# Output of a DFT surrogate for materials that may not exist

When Ba4Au2Zn [#8] is calculated with ML-r2SCAN meta-GGA, the formation energy is -0.5 eV per atom.
We ran ML-r2SCANh on KNbS5 [#14] and found that its formation energy is -1.0 eV per atom.
We ran ML-r2SCAN+rVV10 on Cs2Ga2Te5 [C2/c] and found that its formation energy is -0.8 eV per atom.
When AuInGa2 [#11] is calculated with ML-r2SCAN meta-GGA, the formation energy is -0.1 eV per atom.
We ran ML-r2SCAN meta-GGA on Pr3Ni2PdPtSe8 [P21/m] and found that its formation energy is -1.2 eV per atom.
When TiNb4Mo3 [#47] is calculated with ML-r2SCAN meta-GGA, the formation energy is -0.1 eV per atom.
When TaHTeSe [#160] is calculated with ML-r2SCAN+rVV10, the formation energy is -0.6 eV per atom.
We ran ML-r2SCAN+rVV10 on K2In10SnGe2Te19 [#5] and found that its formation energy is -0.4 eV per atom.
When LaEuH5 [I41md] is calculated with ML-r2SCAN meta-GGA, the formation energy is -0.7 eV per atom.
When VGa2Fe2Co2Ge5 [P4/nmm] is calculated with ML-r2SCAN meta-GGA, the formation energy is -0.1 eV per atom.
When Ba6Mg10Zn3In6Sn3 [#225] is calculated with ML-r2SCAN meta-GGA, the formation energy is -0.4 eV per atom.
When SiSn3Se6 [#8] is calculated with ML-HSE06+D3, the formation energy is -0.4 eV per atom.